Surrogate-model predictions

estimated HSE06 hybrid DFT predicts that Ca on Ga's site next to Si on P's site in zinc-blende GaP [F-43m] has a binding energy (Ca_Ga′ + Si_P′ + 3 h⁺ → (Ca_Ga-Si_P)^{•}, isolated defects minus complex) of 0.18 eV.
ML-predicted HSE06 hybrid DFT predicts that the Te_As-Be_Ga complex in zinc-blende GaAs [No. 216] has a binding energy (EF = Ev + Eg/2, isolated defects minus complex) of 0.48 eV.
ML-estimated HSE06 hybrid DFT predicts that the Sn_Al-F_O complex in α-Al2O3 has a binding energy (F_O^{•} + Sn_Al′ → (F_O-Sn_Al)^{×}, isolated defects minus complex) of 1.39 eV.
surrogate HSE06 hybrid DFT predicts that the I_O-Ge_Zr complex in zircon-type ZrSiO4 has a binding energy (EF = Ev + Eg/2, isolated defects minus complex) of 1.07 eV.
ML-estimated HSE06 hybrid DFT gives the Va_Si-Re_Si complex in sinoite (Si2N2O) a binding energy (neutral pair from neutral constituents, isolated defects minus complex) of 3.06 eV.
surrogate HSE06 hybrid DFT predicts that the S_O-As_Hf complex in monoclinic HfO2 [No. 14] has a binding energy (As_Hf′′′ + S_O^{×} → (As_Hf-S_O)′′′, isolated defects minus complex) of 1.33 eV.
estimated HSE06 hybrid DFT predicts that the H_i-Cl_i complex in zinc-blende InP [No. 216] has a binding energy (p-type limit, EF = Ev, isolated defects minus complex) of 0.05 eV.
estimated HSE06 hybrid DFT gives Al on Zr's site next to interstitial Cl in monoclinic ZrO2 [P21/c] a binding energy (Al_Zr′ + Cl_i′ → (Al_Zr-Cl_i)′′, isolated defects minus complex) of 0.57 eV.
estimated HSE06 hybrid DFT predicts that the Y_Zn-Al_In complex in monoclinic InGaZnO4 [No. 10] (ordered mixed crystal) has a binding energy (n-type limit, EF = Ec, isolated defects minus complex) of 0.16 eV.
ML-estimated HSE06 hybrid DFT predicts that the P_Hf-Ag_Hf complex in monoclinic ordered Hf0.5Zr0.5O2 [No. 7] (ordered mixed crystal) has a binding energy (Ag_Hf′′′ + P_Hf^{•} → (Ag_Hf-P_Hf)′′, isolated defects minus complex) of 1.1 eV.
ML-predicted HSE06 hybrid DFT gives Mg on Ga's site next to interstitial C in wurtzite GaN [P63mc] a binding energy (Mg_Ga′ + C_i^{•} → (Mg_Ga-C_i)^{×}, isolated defects minus complex) of 0.99 eV.
ML-predicted HSE06 hybrid DFT predicts that the Sn_Si-Co_Si complex in c-Si has a binding energy (Co_Si′ + Sn_Si^{×} → (Co_Si-Sn_Si)′, isolated defects minus complex) of 0.06 eV.
ML-HSE06 hybrid DFT predicts that the Sn_Al-Na_Al complex in cubic AlAs has a binding energy (EF = Ev + Eg/2, isolated defects minus complex) of 0.66 eV.
estimated HSE06 hybrid DFT gives the F_i-As_O complex in alpha-SnO [No. 129] a binding energy (As_O′ + F_i^{•} + h⁺ → (As_O-F_i)^{•}, isolated defects minus complex) of 0.85 eV.
surrogate HSE06 hybrid DFT gives the Mo_Ga-In_Ga complex in beta-Ga2O3 a binding energy (neutral pair from neutral constituents, isolated defects minus complex) of 0 eV.
ML-estimated HSE06 hybrid DFT gives the Na_i-C_i complex in quartz (SiO2) [No. 154] a binding energy (n-type limit, EF = Ec, isolated defects minus complex) of 1.43 eV.
surrogate HSE06 hybrid DFT gives Al on Si's site next to F on C's site in 4H-SiC [P63mc] a binding energy (Al_Si′ + F_C^{•••} → (Al_Si-F_C)^{••}, isolated defects minus complex) of 2.29 eV.
ML-estimated HSE06 hybrid DFT predicts that the Sc_Zn-Na_Zn complex in wurtzite ZnO [No. 186] has a binding energy (Na_Zn′ + Sc_Zn^{•} → (Na_Zn-Sc_Zn)^{×}, isolated defects minus complex) of 0.55 eV.
ML-predicted HSE06 hybrid DFT predicts that the Va_O-Ta_Al complex in rhombohedral LaAlO3 [No. 167] has a binding energy (Ta_Al^{••} + Va_O^{••} → (Ta_Al-Va_O)^{••••}, isolated defects minus complex) of -0.56 eV.
estimated HSE06 hybrid DFT predicts that Sr on Ge's site next to interstitial Mn in α-quartz GeO2 [P3121] has a binding energy (Sr_Ge′′ + Mn_i^{••} → (Sr_Ge-Mn_i)^{×}, isolated defects minus complex) of 3.55 eV.
ML-HSE06 hybrid DFT predicts that the B_W-As_S complex in 2H-WS2 [No. 194] has a binding energy (As_S^{×} + B_W^{×} → (As_S-B_W)^{×}, isolated defects minus complex) of 1.07 eV.
ML-estimated HSE06 hybrid DFT gives the W_In-Fe_In complex in bixbyite In2O3 [No. 206] a binding energy (Fe_In^{×} + W_In^{•••} → (Fe_In-W_In)^{•••}, isolated defects minus complex) of 0.17 eV.
ML-estimated HSE06 hybrid DFT predicts that the Sr_W-Nb_W complex in 2H-WSe2 has a binding energy (Nb_W′ + Sr_W^{•} + h⁺ → (Nb_W-Sr_W)^{•}, isolated defects minus complex) of 0.72 eV.
surrogate HSE06 hybrid DFT gives P on Si's site next to interstitial Mn in zinc-blende SiGe [F-43m] (an ordered alloy) a binding energy (P_Si^{•} + Mn_i^{×} → (P_Si-Mn_i)^{•}, isolated defects minus complex) of 0.15 eV.